Neural-network predictions for real and hypothetical materials

A neutral Cu vacancy in CuGeO3 (space group P-1) (Cu-rich) was studied in ML-r2SCAN+U, where its E_f equals 3.73 eV. Within ML-r2SCAN+rVV10, a neutral As monovacancy in In₁₄AsP₁₃ (space group P1̄, no. 2) (As-rich) is found to have an E_f of 2.87 eV. Within ML-r2SCAN, a neutral C monovacancy in Ti₅ZrC₆ (space group C2/m, no. 12) (C-rich) is found to have an E_f of 0.61 eV. A neutral O monovacancy in K₂Li₈Ce₂MgO₁₀ (space group I4/mmm, no. 139) (O-rich) was studied in ML-r2SCAN, where its E_f equals 5.77 eV. A neutral O monovacancy in STeO₆ (space group R3̄, no. 148) (O-rich) was studied in ML-r2SCAN, where its E_f equals 1.32 eV. Within ML-r2SCAN, a neutral O monovacancy in Mn₂Co₅C₃O₁₃ (space group P1̄, no. 2) (O-rich) is found to have an E_f of 4.16 eV. A neutral Er monovacancy in ErMoF₆ (space group Fm3̄m, no. 225) (Er-rich) was studied in ML-r2SCAN+U, where its E_f equals 13.24 eV. A neutral Cu monovacancy in CuInIr₂ (space group I4̄2d, no. 122) (Cu-rich) was studied in ML-r2SCAN+rVV10, where its E_f equals 0.83 eV. A neutral Sc monovacancy in Y₄ScSe₇ (space group Cm, no. 8) (Sc-rich) was studied in ML-r2SCAN+rVV10, where its E_f equals 2.05 eV. Within ML-r2SCAN+rVV10, a neutral Te vacancy in RbCrTe2 (space group R-3m) (Te-rich) is found to have an E_f of 2.76 eV. A neutral W vacancy in Nb3WIr4 (space group Pmmm) (W-rich) was studied in ML-r2SCAN, where its E_f equals 2.05 eV. A neutral Te monovacancy in LiScSn₃Te₅ (space group Cm, no. 8) (Te-rich) was studied in ML-r2SCAN, where its E_f equals 2.08 eV.